Machine-learning estimates, not calculations

an antifluorite Rh$_2$P(110)/rhombohedral NaYS$_2$(10$\bar{1}$1) junction was studied in ML-estimated r2SCAN+rVV10 (remark: this method failed a lab check: work of separation), where its work of separation equals 1.11 J/m².

Within ML-estimated r2SCAN+rVV10, an orthorhombic ZrSi(010)/cubic RhSi(110) junction is found to have a work of separation of 2.52 J/m².